Predictions of a model fitted to DFT for materials that may not exist (not calculations)

Calculations on an AlP₀.₆₈₇₅As₀.₃₁₂₅/Ga₀.₁₈₇₅Al₀.₈₁₂₅As heterostructure, (001) orientation, at the in-plane lattice constant of GaAs with ML-HSE06 with spin–orbit coupling (remark: this method failed a lab check) yield a VBM of AlAs₀.₃₁₂₅P₀.₆₈₇₅ relative to Al₀.₈₁₂₅Ga₀.₁₈₇₅As of -0.33 eV.

Calculations on a Ga₀.₆₂₅In₀.₃₇₅As/Al₀.₇₅In₀.₂₅As heterostructure, (001) orientation, at the in-plane lattice constant of GaSb with ML-HSE06 with spin–orbit coupling (remark: this method failed a lab check) yield a VBM of In₀.₃₇₅Ga₀.₆₂₅As relative to In₀.₂₅Al₀.₇₅As of 0.35 eV.